Within ML-HSE06, Na vacancy in RbNa3WO5 [C2/m] (remark: further charges may be stable) is found to have a donor level (+1/0) above Ev of 0.60 eV.

WMnCoNi intermetallic [Amm2] was studied in ML-r2SCAN, where its enthalpy of formation equals 0.04 eV atom⁻¹.

In0.1875Al0.125Ga0.6875Sb/In0.5625Ga0.4375Sb on In0.625Ga0.375Sb(001) was studied in ML-HSE06+SOC (remark: this method failed a lab check), where its ΔEv (In₀.₁₈₇₅Al₀.₁₂₅Ga₀.₆₈₇₅Sb relative to In₀.₅₆₂₅Ga₀.₄₃₇₅Sb) equals 0.05 eV.

amorphous As₄₄Ge₈Se₄₃Te₅ was studied in ML-r2SCAN+rVV10 (remark: a learned potential made the glass), where its per-atom formation energy equals -0.03 eV atom⁻¹.